Surrogate-model predictions.

| formula | theory | remark | result |
|---|---|---|---|
| junction between ZnSe and GaP grown on GaAs(001) | ML-HSE06 + SOC | this method failed a lab check | valence band offset of ZnSe with respect to GaP -0.57 eV |
| junction between GaAs<sub>0.625</sub>P<sub>0.375</sub> and Ge grown on AlP(001) | ML-HSE06 + SOC | this method failed a lab check | valence band offset of GaAs<sub>0.625</sub>P<sub>0.375</sub> with respect to Ge -0.86 eV |
| junction between Ge<sub>0.875</sub>Sn<sub>0.125</sub> and Si<sub>0.59375</sub>Ge<sub>0.40625</sub> grown on Si(001) | ML-HSE06 + SOC | this method failed a lab check | valence band offset of Ge<sub>0.875</sub>Sn<sub>0.125</sub> with respect to Si<sub>0.59375</sub>Ge<sub>0.40625</sub> 0.89 eV |
| junction between In<sub>0.375</sub>Ga<sub>0.625</sub>As<sub>0.75</sub>P<sub>0.25</sub> and GaAs<sub>0.0625</sub>P<sub>0.9375</sub> grown on GaAs(001) | ML-HSE06 + SOC | this method failed a lab check | valence band offset of In<sub>0.375</sub>Ga<sub>0.625</sub>As<sub>0.75</sub>P<sub>0.25</sub> with respect to GaAs<sub>0.0625</sub>P<sub>0.9375</sub> 0.27 eV |
| In0.5625Ga0.4375As0.375P0.625/In0.875Ga0.125As on InP(001) | ML-HSE06 + SOC | this method failed a lab check | valence band offset of In<sub>0.5625</sub>Ga<sub>0.4375</sub>As<sub>0.375</sub>P<sub>0.625</sub> with respect to In<sub>0.875</sub>Ga<sub>0.125</sub>As -0.28 eV |
| junction between In<sub>0.25</sub>Ga<sub>0.75</sub>As and Cd<sub>0.25</sub>Be<sub>0.75</sub>S<sub>0.1875</sub>Te<sub>0.8125</sub> grown on Zn<sub>0.625</sub>Cd<sub>0.375</sub>Te(001) | ML-HSE06 + SOC | this method failed a lab check | valence band offset of In<sub>0.25</sub>Ga<sub>0.75</sub>As with respect to Cd<sub>0.25</sub>Be<sub>0.75</sub>S<sub>0.1875</sub>Te<sub>0.8125</sub> 0.45 eV |
| MgS0.3125Te0.6875/CdSe0.6875Te0.3125 on InP(001) | ML-HSE06 + SOC | this method failed a lab check | valence band offset of MgS<sub>0.3125</sub>Te<sub>0.6875</sub> with respect to CdSe<sub>0.6875</sub>Te<sub>0.3125</sub> -0.25 eV |
| junction between Zn<sub>0.5625</sub>Cd<sub>0.4375</sub>S<sub>0.3125</sub>Se<sub>0.6875</sub> and In<sub>0.0625</sub>Ga<sub>0.9375</sub>As grown on ZnTe(001) | ML-HSE06 + SOC | this method failed a lab check | valence band offset of Zn<sub>0.5625</sub>Cd<sub>0.4375</sub>S<sub>0.3125</sub>Se<sub>0.6875</sub> with respect to In<sub>0.0625</sub>Ga<sub>0.9375</sub>As -1.00 eV |
| junction between In<sub>0.6875</sub>Ga<sub>0.3125</sub>As and Al<sub>0.25</sub>Ga<sub>0.75</sub>As grown on GaAs(001) | ML-HSE06 + SOC | this method failed a lab check | valence band offset of In<sub>0.6875</sub>Ga<sub>0.3125</sub>As with respect to Al<sub>0.25</sub>Ga<sub>0.75</sub>As 0.39 eV |
| junction between Zn<sub>0.5625</sub>Mg<sub>0.4375</sub>S<sub>0.3125</sub>Se<sub>0.6875</sub> and AlP<sub>0.6875</sub>Sb<sub>0.3125</sub> grown on In<sub>0.125</sub>Ga<sub>0.875</sub>As(001) | ML-HSE06 + SOC | this method failed a lab check | valence band offset of Zn<sub>0.5625</sub>Mg<sub>0.4375</sub>S<sub>0.3125</sub>Se<sub>0.6875</sub> with respect to AlP<sub>0.6875</sub>Sb<sub>0.3125</sub> -1.38 eV |
| junction between In<sub>0.8125</sub>Al<sub>0.1875</sub>P<sub>0.8125</sub>Sb<sub>0.1875</sub> and AlP grown on GaSb(001) | ML-HSE06 + SOC | this method failed a lab check | valence band offset of In<sub>0.8125</sub>Al<sub>0.1875</sub>P<sub>0.8125</sub>Sb<sub>0.1875</sub> with respect to AlP 0.30 eV |
| junction between Si<sub>0.9375</sub>Ge<sub>0.0625</sub> and Si<sub>0.5</sub>Ge<sub>0.4375</sub>Sn<sub>0.0625</sub> grown on Si<sub>0.9375</sub>Ge<sub>0.0625</sub>(001) | ML-HSE06 + SOC | this method failed a lab check | valence band offset of Si<sub>0.9375</sub>Ge<sub>0.0625</sub> with respect to Si<sub>0.5</sub>Ge<sub>0.4375</sub>Sn<sub>0.0625</sub> -0.60 eV |